Estimates for ideal, clean interfaces

cubic Pd(100) on monoclinic Pd7Se2(001)
functional: estimated r2SCAN+rVV10
work of separation W_sep: 2.98 J/m2

hexagonal Er(0001) on rhombohedral Sr3V2O8(01-12)
functional: estimated r2SCAN+rVV10
remark: this method failed a lab check: work of separation
work of separation W_sep: 1.62 J/m2

P21212 Pd7Se4(100) on Cmcm ZrGe2(010)
functional: estimated r2SCAN+rVV10
work of separation W_sep: 2.95 J/m2

hexagonal PdTe(10-10) on hexagonal Os(0001)
functional: estimated r2SCAN+rVV10
work of separation W_sep: 2.6 J/m2

trigonal SrMg2Sb2(0001) on trigonal Mg3Sb2(10-11)
functional: estimated r2SCAN+rVV10
work of separation W_sep: 0.94 J/m2

cubic Li(100) on cubic SrF2(110)
functional: estimated r2SCAN+rVV10
remark: this method failed a lab check: work of separation
work of separation W_sep: 0.69 J/m2

Ni(111) in contact with LaPO4(010)
functional: estimated r2SCAN+rVV10
remark: this method failed a lab check: a work of adhesion's change between two substrates
work of separation W_sep: 0.77 J/m2

orthorhombic Y3Ge4(001) on cubic Pb(111)
functional: estimated r2SCAN+rVV10
work of separation W_sep: 1.22 J/m2

Sn(100) in contact with SrMoO3(110)
functional: estimated r2SCAN+rVV10
remark: this method has passed no lab check, and failed one on pairs that react
work of separation W_sep: 1.04 J/m2

cubic PrB6(111) on orthorhombic Ca3VN3(010)
functional: estimated r2SCAN+rVV10
remark: this method failed a lab check: work of separation
work of separation W_sep: 1.09 J/m2

TiSi2(010) [Fddd] on tetragonal Ta2Ni(110)
functional: estimated r2SCAN+rVV10
work of separation W_sep: 5.29 J/m2

P21/c Sr2B2O5(001) on Pnma GdAlO3(100)
functional: estimated r2SCAN+rVV10
work of separation W_sep: 1.73 J/m2

Ag(111) on TaN-ended TaN(11−21) (ε-TaN structure)
functional: estimated r2SCAN+rVV10
remark: this method has passed no lab check, and failed one on pairs that react
work of separation W_sep: 2.01 J/m2

tetragonal WSi2(001) on cubic MgAu(110)
functional: estimated r2SCAN+rVV10
work of separation W_sep: 2.42 J/m2

orthorhombic HfSi2(021) on orthorhombic WP2(010)
functional: estimated r2SCAN+rVV10
work of separation W_sep: 1.71 J/m2

orthorhombic Cr3C(010) on hexagonal Mo2GaC(0001)
functional: estimated r2SCAN+rVV10
work of separation W_sep: 6.23 J/m2

monoclinic TaAs2(10-1) on hexagonal Pd2Si(0001)
functional: estimated r2SCAN+rVV10
work of separation W_sep: 1.8 J/m2

tetragonal Ti5Si4(001) on cubic TiTc(110)
functional: estimated r2SCAN+rVV10
work of separation W_sep: 3.84 J/m2

cubic NdZn(100) on rhombohedral Sb2Te2Se(0001)
functional: estimated r2SCAN+rVV10
remark: this method failed a lab check: work of separation
work of separation W_sep: 1.95 J/m2

orthorhombic YSi(111) on cubic Rh2P(111)
functional: estimated r2SCAN+rVV10
work of separation W_sep: 2.86 J/m2

Pbcn Mo2C(101) on Fdd2 Y3Ge5(010)
functional: estimated r2SCAN+rVV10
work of separation W_sep: 3.2 J/m2

P21/m Pt6Si5(001) on P63/mmc Tc(0001)
functional: estimated r2SCAN+rVV10
work of separation W_sep: 4.41 J/m2

hexagonal NbSe2(0001) on cubic Rh(100)
functional: estimated r2SCAN+rVV10
work of separation W_sep: 2.19 J/m2

Fd-3m MgCu2(100) on I41/amd MoB(001)
functional: estimated r2SCAN+rVV10
work of separation W_sep: 3.19 J/m2

orthorhombic SrNbO3(100) on rhombohedral LaCuO3(01-12)
functional: estimated r2SCAN+rVV10
work of separation W_sep: 5.55 J/m2

hexagonal Tb(0001) on cubic Rb2O(110)
functional: estimated r2SCAN+rVV10
remark: this method failed a lab check: work of separation
work of separation W_sep: 1.15 J/m2

cubic Cs2TeCl6(110) on tetragonal PtS(101)
functional: estimated r2SCAN+rVV10
work of separation W_sep: 0.28 J/m2

Pnma SrRuO3(100) on Pm-3m ScAl3(110)
functional: estimated r2SCAN+rVV10
work of separation W_sep: 3.28 J/m2

tetragonal TaRu(101) on hexagonal La(0001)
functional: estimated r2SCAN+rVV10
work of separation W_sep: 2.94 J/m2

cubic Co(110) on cubic PtAs2(110)
functional: estimated r2SCAN+rVV10
remark: this method failed a lab check: work of separation
work of separation W_sep: 2.89 J/m2

hexagonal WC(11-20) on orthorhombic LaRhO3(110)
functional: estimated r2SCAN+rVV10
remark: this method failed a lab check: work of separation
work of separation W_sep: 4 J/m2

tetragonal NbP(001) on orthorhombic Ba3GeO(010)
functional: estimated r2SCAN+rVV10
remark: this method failed a lab check: work of separation
work of separation W_sep: 1.31 J/m2